## triclinic Sr3TaO6 [P1]
ML-r²SCAN results
longitudinal sound velocity: 5.22 km s⁻¹

## SrCd2V2O8 [R-3]
ML-r²SCAN results
electron mass m* in the basal (ab) plane: 3.4 mₑ

## Mg4Ga2SiAg2S9 [P21/c]
ML-r²SCAN results
elastic modulus (E): 60 GPa

## tetragonal Cs2MnCl4 (dicesium manganese tetrachloride) [I4/mmm]
ML-r2SCAN+U+rVV10 results
elastic modulus (E): 26.4 GPa

## rhombohedral BaAgAl2 [R-3m]
ML-r²SCAN results
reflectivity at the dip: 37.2 %

## GaSe2 [P-1]
ML-r2SCAN+rVV10 and r2SCAN results
hole polaron effective mass: 2.03 mₑ

## tetragonal HgCdTe2(100) [zincblende (110)]/cubic CsBr(110) junction
ML-r2SCAN+rVV10 results
interface dipole potential: 1.08 eV

## orthorhombic Zr4AuC3 [Imm2]
ML-r²SCAN results
R(550 nm): 44.2 %

## monoclinic Rb2BeO2 [C2/m]
ML-r2SCAN shifted to the HSE06 gap results
refractive index n (λ = 589 nm): 1.64

## CaAl4O7 [C2]
ML-r²SCAN results
Fröhlich α (electrons): 2.42

## tetragonal HfIr2Si2 [P4/nmm]
ML-r²SCAN results
lowest-energy plasmon: 22.3 eV

## cubic Ti6PdAl [Pm-3]
ML-r²SCAN results
R(650 nm): 68.3 %

## B8Ir3Te3S [R-3m]
ML-r²SCAN results
reflectivity at the dip: 33.7 %

## CuHfPt6 [P4/mmm]
ML-r²SCAN results
interband imaginary permittivity ε″ at 1.25 eV: 29.3

## tetragonal AgSbAs4O12 [P4/m]
ML-r2SCAN+SOC results
conduction-band spin-splitting coefficient α: 0.0000 eV Å

## hexagonal HfPdSiN [P-6m2]
ML-r²SCAN results
minimum unscreened plasma frequency: 2.94 eV